Estimated by a model fitted to DFT

According to ML-estimated r2SCAN+rVV10, a film of Cu3Au-type VIr₃ (110) on cubic SrMg (100) has a work of separation of 3.63 J/m². According to ML-estimated r2SCAN+rVV10, a film of body-centered cubic Nb (111) on cubic GaP (111)A (remark: this method failed a lab check: work of separation) has a work of separation of 3.69 J/m². At the ML-estimated r2SCAN+rVV10 level, a film of face-centered cubic Pb (111) on trigonal PtSe₂ (0001) shows a work of separation of 0.62 J/m². According to ML-estimated r2SCAN+rVV10, P4/nmm CaHBr(001) on F-43m ZnSe(100) has a work of separation of 0.38 J/m².